Estimates for ideal, clean interfaces

According to ML-predicted r2SCAN+rVV10, a monoclinic Pd₇Se₂(001)/cubic lead titanate (110) stack (remark: this method failed a lab check: work of separation) has a W_sep of 1.1 J m-2.

At the ML-predicted r2SCAN+rVV10 level, a pyrite-type ruthenium ditelluride (110)/cubic barium fluoride (110) stack shows a W_sep of 0.5 J m-2.

According to ML-predicted r2SCAN+rVV10, the aluminum(111)/Ta-terminated tantalum nitride (101̄2) (tungsten carbide type) interface (remark: this method has passed no lab check, and failed one on pairs that react) has a W_sep of 3.3 J m-2.

According to ML-predicted r2SCAN+rVV10, the copper(001)/indium oxide (0001) (corundum type) interface (remark: this method failed a lab check: a work of adhesion's change between two substrates) has a W_sep of 1.4 J m-2.

According to ML-predicted r2SCAN+rVV10, P21/m TaSe3(001) on Pm-3m LaPd3(110) has a W_sep of 1.8 J m-2.

According to ML-predicted r2SCAN+rVV10, a hexagonal cadmium(101̄0)/monoclinic Nb₂Se(001) stack has a W_sep of 1 J m-2.

At the ML-predicted r2SCAN+rVV10 level, a cubic BaMoO₃(100)/cubic scandium trialuminide (110) stack shows a W_sep of 2.4 J m-2.

According to ML-predicted r2SCAN+rVV10, a tetragonal magnesium hydride (100)/cubic tin telluride (111) stack has a W_sep of 0.3 J m-2.

At the ML-predicted r2SCAN+rVV10 level, a monoclinic tantalum ditelluride (201̄)/hexagonal Ta₂GaC(0001) stack shows a W_sep of 1.8 J m-2.

According to ML-predicted r2SCAN+rVV10, the platinum(111)/Mo-terminated cubic perovskite-structured strontium molybdate(IV) (001) interface (remark: this method has passed no lab check, and failed one on pairs that react) has a W_sep of 2.4 J m-2.

According to ML-predicted r2SCAN+rVV10, Pnma BaH2(100) on P63/mmc SrCuAs(10-12) has a W_sep of 1 J m-2.

According to ML-predicted r2SCAN+rVV10, P63/mmc Tb(10-10) on P6/mmm YCu5(10-10) has a W_sep of 2.8 J m-2.

According to ML-predicted r2SCAN+rVV10, the bismuth(0001)/C40-structured vanadium disilicide (0001) interface (remark: this method has passed no lab check, and failed one on pairs that react) has a W_sep of 1 J m-2.

At the ML-predicted r2SCAN+rVV10 level, a tetragonal Na₂HgO₂(001)/orthorhombic La₃TaO₇(100) stack shows a W_sep of 1 J m-2.

According to ML-predicted r2SCAN+rVV10, P21/c Pd7Se2(001) on Fm-3m Co2MnGa(110) has a W_sep of 3 J m-2.

At the ML-predicted r2SCAN+rVV10 level, a tetragonal dicobalt boride (101)/tetragonal pentamolybdenum trisilicide (110) stack shows a W_sep of 4.8 J m-2.

According to ML-predicted r2SCAN+rVV10, P213 PdGa(100) on Pnma Sr3SiO(010) (remark: this method failed a lab check: work of separation) has a W_sep of 1.6 J m-2.

According to ML-predicted r2SCAN+rVV10, Pm-3m LuMg(110) on R-3m BaSiF6(11-20) (remark: this method failed a lab check: work of separation) has a W_sep of 0.7 J m-2.

At the ML-predicted r2SCAN+rVV10 level, the cerium(001)/tugarinovite-structured tungsten dioxide (100) interface (remark: this method has passed no lab check, and failed one on pairs that react) shows a W_sep of 2.7 J m-2.

According to ML-predicted r2SCAN+rVV10, the cerium(001)/Nb-terminated aluminium diboride-structured niobium diboride (0001) interface (remark: this method has passed no lab check, and failed one on pairs that react) has a W_sep of 3.4 J m-2.

According to ML-predicted r2SCAN+rVV10, Fm-3m Rh(110) on P-4m2 InGaAs2(100) [zincblende (110)] (remark: this method failed a lab check: work of separation) has a W_sep of 3.4 J m-2.

According to ML-predicted r2SCAN+rVV10, a cubic BaMoO₃(110)/cubic iridium(100) stack has a W_sep of 2.3 J m-2.

According to ML-predicted r2SCAN+rVV10, C2/m Ni3Sn4(100) on Pm-3m ScPt3(100) has a W_sep of 3.5 J m-2.

According to ML-predicted r2SCAN+rVV10, P63/mmc C(0001) on Pm-3m NdHg(111) has a W_sep of 0.7 J m-2.